Values estimated by a neural network.

We ran ML-HSE06 hybrid DFT on Na3ErTi2O7 (P63/mcm) (remark: 4f levels left out) and found that its estimated band-gap energy is 4.23 eV.
We ran ML-HSE06 hybrid DFT on Li6NI2Br (I4/m) and found that its estimated band-gap energy is 3.64 eV.
When Na3CaCO7N (P21/m, #11) is calculated with ML-HSE06 hybrid DFT, the estimated band-gap energy is 4.68 eV.
We ran ML-HSE06 hybrid DFT on Bi2CaF8 (C2/m, #12) and found that its estimated band-gap energy is 5.94 eV.
We ran ML-HSE06 hybrid DFT on RhAl3Ca2O9 (Fd-3m, #227) and found that its estimated band-gap energy is 1.07 eV.
When CeLaNa2O4 (P3m1, #156) is calculated with ML-G0W0 with spin-orbit coupling, the estimated band-gap energy is 2.30 eV.
We ran ML-DD-RSH-CAM with spin-orbit coupling on AlInMgS4 (I-4, #82) and found that its estimated band-gap energy is 4.49 eV.
We ran ML-HSEsol on TiYO3F (P21/c, #14) and found that its estimated band-gap energy is 5.03 eV.
We ran ML-DD-r²SCANH on BiSc3O6 (R-3) and found that its estimated band-gap energy is 4.29 eV.
We ran ML-HSE06 hybrid DFT on Ga(TeO3)(OH) (P21/m) and found that its estimated band-gap energy is 4.79 eV.
We ran ML-HSE06 hybrid DFT on Ag2V2Gd3LaO11 (P1, #1) and found that its estimated band-gap energy is 2.27 eV.
We ran ML-PBE0 on Ba5B3O9Cl (C2221, #20) and found that its estimated band-gap energy is 6.14 eV.
We ran ML-HSE06 hybrid DFT on Zn2CaTe3 (Cc, #9) and found that its estimated band-gap energy is 2.55 eV.
We ran ML-HSE06 hybrid DFT on Bi2SrCd2 (P21/c, #14) and found that its estimated band-gap energy is 0.25 eV.
We ran ML-HSE06 hybrid DFT on Al3Ni2 (P-3m1, #164) and found that its estimated band-gap energy is 0.00 eV.
We ran ML-HSE06 hybrid DFT on GaMn3O6 (Ia-3, #206) and found that its estimated band-gap energy is 2.82 eV.
We ran ML-HSE06 hybrid DFT on Ga2CdSiN4 (Pmn21, #31) and found that its estimated band-gap energy is 3.13 eV.
We ran ML-HSE06 hybrid DFT on KNaLa2LiSm3O9 (Ima2, #46) (remark: 4f levels left out) and found that its estimated band-gap energy is 4.78 eV.
We ran ML-HSE06 hybrid DFT on GaCoSr2O5 (Cmc21, #36) and found that its estimated band-gap energy is 3.21 eV.
We ran ML-HSE06 hybrid DFT on RbBiTe2 (C2/c) and found that its estimated band-gap energy is 1.43 eV.
We ran ML-HSE06 hybrid DFT on Sn2NbAl3Ca3O14 (P321, #150) and found that its estimated band-gap energy is 5.28 eV.
When HgCuPCl (P-1, #2) is calculated with ML-HSE06 hybrid DFT, the estimated band-gap energy is 0.95 eV.
When Y3SiTe2 (Pbca, #61) is calculated with ML-HSE06 hybrid DFT, the estimated band-gap energy is 0.00 eV.
We ran ML-HSE06+D3 on BaSr3TeS3 (C2/m) and found that its estimated band-gap energy is 2.66 eV.
We ran ML-HSE06 hybrid DFT on MgBiRbTe3 (P21/m, #11) and found that its estimated band-gap energy is 1.89 eV.
When KLi2P (Pmmn) is calculated with ML-HSE06 hybrid DFT, the estimated band-gap energy is 1.66 eV.
We ran ML-HSE06+D3 on Ca2Ga2Te5 (P-3m1) and found that its estimated band-gap energy is 0.36 eV.
When YO2 (C2/c) is calculated with ML-HSE06 hybrid DFT, the estimated band-gap energy is 5.77 eV.
When IrSb2F8 (C2/m, #12) is calculated with ML-HSE06 hybrid DFT, the estimated band-gap energy is 2.54 eV.
When ScAgKBr6 (C2, #5) is calculated with ML-HSE06 hybrid DFT, the estimated band-gap energy is 1.24 eV.
When CdLiCsBr4 (P21/m, #11) is calculated with ML-HSE06 hybrid DFT, the estimated band-gap energy is 4.38 eV.
When Mn2Co3Ru3 (Cm) is calculated with ML-HSE06 hybrid DFT, the estimated band-gap energy is 0.00 eV.